Output of a DFT surrogate for possibly hypothetical materials.

formula  method  result
P42/nmc ZrO2(001) on I4/m Ga2Te5(121), fit 2  ML-r²SCAN+rVV10 with HSE06 band edges  hole barrier from ZrO<sub>2</sub> into Ga<sub>2</sub>Te<sub>5</sub> -3.44 eV
amorphous Se57La43 oxynitride with 8% N  an ML model of a learned potential  volumetric mass density 4.78 g/cc